ML-r2SCAN meta-GGA gives Pd$_{2}$SiS$_{4}$ in P4/nmm (remark: without LO-TO splitting) a highest Γ-point phonon frequency of 569 1/cm.

ML-r2SCAN+rVV10 predicts that BaCu$_{2}$S$_{2}$ in P2$_{1}$/c (remark: without LO-TO splitting) has a highest Γ-point phonon frequency of 311 1/cm.